Q: What does ML-r2SCAN+rVV10 give for Sr2Ca2AlGaPt2 [C2]?
A: The plasma frequency is 2.87 eV.

Task: estimate the ML-r2SCAN+rVV10 result for RuAl(110) on PtSi(111) (MnP structure) (remark: this method failed a lab check).
Answer: interface separation energy 3.41 J m⁻²

Task: estimate the ML model of a learned potential result for glassy Ga25Ge21Si19S35 (at.%).
Answer: mass density ρ_m 3.58 g/cm³

Q: What does ML-r2SCAN+rVV10 with HSE06 band edges give for CoAl(110) on LaPO4(010) (monazite structure)?
A: The Schottky barrier to the conduction band is 3.47 eV.